Estimated by a model fitted to DFT

ML-predicted r2SCAN+rVV10 predicts that PdAs2(110) (Pa-3) with a Co(0001) (P6_3/mmc) overlayer has a work of interfacial separation of 2.45 J/m².
ML-predicted r2SCAN+rVV10 gives BN(0001) (P6_3/mmc) with a GeS(001) (Pnma) overlayer a work of interfacial separation of 0.2 J/m².
ML-predicted r2SCAN+rVV10 predicts that V(100) (Im-3m) with a RuAl(111) (Pm-3m) overlayer has a work of interfacial separation of 5.82 J/m².
ML-predicted r2SCAN+rVV10 predicts that P63/mmc Ta2GaC(0001) on P4/nmm ThOTe(001) (remark: this method failed a lab check: work of separation) has a work of interfacial separation of 1.48 J/m².
ML-predicted r2SCAN+rVV10 predicts that TaNi3(010) (Pmmn) with a FePt(100) (P4/mmm) overlayer has a work of interfacial separation of 4.61 J/m².
ML-predicted r2SCAN+rVV10 gives Na2HgO2(001) (I4/mmm) with a BaSnF6(11-20) (R-3) overlayer a work of interfacial separation of 0.38 J/m².
ML-predicted r2SCAN+rVV10 gives RbAgO(110) (I4/mmm) with a GdTaO4(010) (P2/c) overlayer a work of interfacial separation of 0.63 J/m².
ML-predicted r2SCAN+rVV10 gives BaSe(100) (Fm-3m) with a WS2(0001) (P6_3/mmc) overlayer a work of interfacial separation of 0.32 J/m².
ML-predicted r2SCAN+rVV10 gives Co(110) (Fm-3m) with a Ru7B3(0001) (P6_3mc) overlayer a work of interfacial separation of 4.46 J/m².
ML-predicted r2SCAN+rVV10 predicts that ZrO2(111) (Fm-3m) with a V3Si(111) (Pm-3n) overlayer (remark: this method failed a lab check: work of separation) has a work of interfacial separation of 1.92 J/m².
ML-predicted r2SCAN+rVV10 gives CaPdF6(11-20) (R-3) with a Sn(110) (I4_1/amd) overlayer (remark: this method failed a lab check: work of separation) a work of interfacial separation of 2.32 J/m².
ML-predicted r2SCAN+rVV10 gives Rb2CaH4(001) (I4/mmm) with a TiB(210) (Pnma) overlayer (remark: this method failed a lab check: work of separation) a work of interfacial separation of 0.9 J/m².